Learned estimates of DFT results for possibly hypothetical materials (not calculations).

α-titanium silicon carbide by ML-r2SCAN => volume-normalized absorption cross section of a small nanosphere in water (400–700 nm) 13.0 μm²/μm³
Sr2Be2Zn2O5F2 (Cm, No. 8) by ML-r2SCAN => electron effective mass along the c axis 0.50 m_e